Machine-learning estimates, not calculations

Q: What does surrogate r2SCAN+rVV10 give for HfW₂ (100) on top of cubic gallium nitride (110) (remark: this method failed a lab check: work of separation)?
A: The work of separation per unit area is 3.4 J/m^2.

Task: estimate the surrogate r2SCAN+rVV10 result for Hf₅Si₃ (10-10) on top of beryllium sulfide (110) (remark: this method failed a lab check: work of separation).
Answer: work of separation per unit area 1.6 J/m^2

Q: What does surrogate r2SCAN+rVV10 give for the dititanium nitride (111) (anti-rutile structure)/silver (001) interface (remark: this method has passed no lab check, and failed one on pairs that react)?
A: The interface separation energy is 2.3 J/m^2.

Task: estimate the surrogate r2SCAN+rVV10 result for Sr(001) on Li-ended LiAlO2(101) (γ-LiAlO2 structure) (remark: this method failed a lab check: a work of adhesion's change between two substrates).
Answer: interface separation energy 0.7 J/m^2

Q: What does surrogate r2SCAN+rVV10 give for iron platinum (001) on top of antimony trisulfide (100) (remark: this method failed a lab check: work of separation)?
A: The work of separation per unit area is 2.4 J/m^2.

Q: What does surrogate r2SCAN+rVV10 give for I41/amd Zr9S2(101) on P42/mnm MoO2(100)?
A: The work of separation per unit area is 3.4 J/m^2.

Task: estimate the surrogate r2SCAN+rVV10 result for molybdenum digermanide (001) on top of lithium zinc nitride (110) (remark: this method failed a lab check: work of separation).
Answer: work of separation per unit area 2 J/m^2

Q: What does surrogate r2SCAN+rVV10 give for lithium telluride (111) on top of thorium(IV) nitride (0001)?
A: The work of separation per unit area is 0.6 J/m^2.

Q: What does surrogate r2SCAN+rVV10 give for F-43m ZnSe(110) on P-3m1 Ba3MgNb2O9(0001)?
A: The work of separation per unit area is 0.5 J/m^2.

Q: What does surrogate r2SCAN+rVV10 give for TiAlN₂ (001) [rock salt (100)] on top of zinc orthostannate (010) [spinel (110)] (remark: this method failed a lab check: work of separation)?
A: The work of separation per unit area is 3.8 J/m^2.

Q: What does surrogate r2SCAN+rVV10 give for zirconium (0001) on top of yttrium scandate (110) (remark: this method failed a lab check: work of separation)?
A: The work of separation per unit area is 2.2 J/m^2.

Task: estimate the surrogate r2SCAN+rVV10 result for P4/nmm BiOF(001) on P-4m2 Si3Ge(110) [diamond structure (100)].
Answer: work of separation per unit area 1 J/m^2

Q: What does surrogate r2SCAN+rVV10 give for Ti₃AlN (111) on top of nickel disilicide (111)?
A: The work of separation per unit area is 3.4 J/m^2.

Task: estimate the surrogate r2SCAN+rVV10 result for R32 Ni3S2(21-31) on I4122 CdAs2(110) (remark: this method failed a lab check: work of separation).
Answer: work of separation per unit area 0.8 J/m^2

Q: What does surrogate r2SCAN+rVV10 give for titanium (0001) on top of nickel (110)?
A: The work of separation per unit area is 5.8 J/m^2.

Q: What does surrogate r2SCAN+rVV10 give for CuAu₃ (111) on top of ScPd₃ (100)?
A: The work of separation per unit area is 3.1 J/m^2.